CaPt6Tb (P4/mmm) was studied in ML-r2SCAN, where its ρ(300 K) equals 17.3 μΩ-cm.

MgRhSc (Pnma) was studied in ML-r2SCAN, where its ρ(300 K) equals 23.1 μΩ-cm.

Co12Hf2Si7 (P-6) was studied in ML-r2SCAN, where its ρ(300 K) equals 101 μΩ-cm.

Within ML-r2SCAN, As6Ba7Ca (I-43d) is found to have a ρ(300 K) of 224 μΩ-cm.

AlHf (Cmcm) was studied in ML-r2SCAN, where its ρ(300 K) equals 24.8 μΩ-cm.

ZnCo6P3Rh2S13 (R-3m) was studied in ML-r2SCAN, where its ρ(300 K) equals 124 μΩ-cm.

Within ML-r2SCAN, PdYb (P4/mmm) is found to have a ρ(300 K) of 7.7 μΩ-cm.

Within ML-r2SCAN, MgRh2 (Fd-3m) is found to have a ρ(300 K) of 38.3 μΩ-cm.

Within ML-r2SCAN, AuRhGe (Pnma) is found to have a ρ(300 K) of 27.7 μΩ-cm.

Ca3Ga2Sr (Pmc21) was studied in ML-PBEsol, where its ρ(300 K) equals 131 μΩ-cm.

Within ML-r2SCAN, C3PtTi2W2 (P63/mmc) is found to have a ρ(300 K) of 57 μΩ-cm.

Ca2NSn (P63/mmc) was studied in ML-r2SCAN, where its ρ(300 K) equals 39.8 μΩ-cm.

Within ML-PBEsol, CaGe3Mg (Pm-3n) is found to have a ρ(300 K) of 49 μΩ-cm.

Zr2GaCu6Au6 (I4/mmm) was studied in ML-r2SCAN, where its ρ(300 K) equals 25.5 μΩ-cm.

C2HfRe (R-3m) was studied in ML-r2SCAN, where its ρ(300 K) equals 57 μΩ-cm.

Cu2HfAl (Fm-3m) was studied in ML-r2SCAN, where its ρ(300 K) equals 12.5 μΩ-cm.

Within ML-r2SCAN, Nb5Si3 (I4/mcm) is found to have a ρ(300 K) of 32.2 μΩ-cm.

AlGeLa3 (C2/m) was studied in ML-PBEsol, where its ρ(300 K) equals 195 μΩ-cm.

PdTmZn (P-62m) was studied in ML-r2SCAN, where its ρ(300 K) equals 46.0 μΩ-cm.

AlMn10N20Si9 (I-4) was studied in ML-PBEsol, where its ρ(300 K) equals 70 μΩ-cm.

Ac3Sb5Zr (P63/mcm) was studied in ML-r2SCAN, where its ρ(300 K) equals 50 μΩ-cm.

Within ML-r2SCAN, ThTiSi3Ru6Rh26 (Pc) is found to have a ρ(300 K) of 53 μΩ-cm.

Within ML-PBEsol+SOC, CCr7 (P4/mmm) is found to have a ρ(300 K) of 59 μΩ-cm.

Within ML-r2SCAN, Ag4Lu (I4/m) is found to have a ρ(300 K) of 8.4 μΩ-cm.

Ga2N8O8Ru3Ti3 (Immm) was studied in ML-r2SCAN, where its ρ(300 K) equals 67 μΩ-cm.

AlAuPr (Pnma) was studied in ML-r2SCAN, where its ρ(300 K) equals 88 μΩ-cm.

LaO2Y (P4mm) was studied in ML-r2SCAN, where its ρ(300 K) equals 45.5 μΩ-cm.

Ir2NiPt (Pmm2) was studied in ML-r2SCAN, where its ρ(300 K) equals 15.1 μΩ-cm.

B10CeLi (P-421m) was studied in ML-r2SCAN, where its ρ(300 K) equals 36.6 μΩ-cm.

BFe4La (P6/mmm) was studied in ML-PBEsol, where its ρ(300 K) equals 41.7 μΩ-cm.

As5Ba8O (I-4) was studied in ML-r2SCAN, where its ρ(300 K) equals 200 μΩ-cm.

Cu4Hg2KPd4 (Cm) was studied in ML-r2SCAN, where its ρ(300 K) equals 9.7 μΩ-cm.